These calculated values have been blurred a little, so none is exact.

What does approximate r2SCAN+rVV10 with HSE06 band edges give for the conduction-band edge of CaS above that of SrWO₄ of CaS(100) grown on SrWO₄(001)? about 0.55 eV.
The approximate r2SCAN+rVV10 with HSE06 band edges prediction for the valence-band edge of Ga₂O₃ above that of SiO₂ of rhombohedral Ga₂O₃(0001) grown on SiO₂(101) [P4₁2₁2] is 1.11 eV.
Question: For Al on Hf's site next to W on Hf's site in HfZrO4 (Pc, an ordered alloy), what is the E(+1/0) - E_VBM in approximate r2SCAN? Answer: about 2.95 eV.
Result for C migration by the vacancy mechanism in GeO2 (P3121, α-quartz, on O's site, paired with a vacancy of O, charge 0, unpaired electrons: 2), approximate r2SCAN level, 3D migration barrier: 2.83 eV.
Q: What is the approximate r2SCAN+rVV10 with HSE06 band edges electron barrier height for Pm-3m HfIr3(100) on P4mm BaTiO3(100) (remark: this method failed a lab check: a barrier's change between two metals on one substrate)? A: 0.71 eV.
We consider migration of the Al_{Si}–V_{Si} pair in SiC (F4̄3m, 3C, q=-2, unpaired electrons: 3) (remark: The lowest form has the vacancy as far from the guest as the definition allows, so they may repel, and be kept together only by the definition; If the spin changes on the way, to 1 unpaired electrons, the barrier in r2SCAN could be as low as 3.68 eV; If the spin changes on the way, to 1 unpaired electrons, the barrier in HSE06 could be as low as 3.61 eV), for which the approximate HSE06 energy of the highest saddle point for an impurity jump is about 2.63 eV.
With the approximate HSE06 functional, the E_CBM - E(0/-1) for Nᵢ in wurtzite AlN works out to about 2.87 eV.
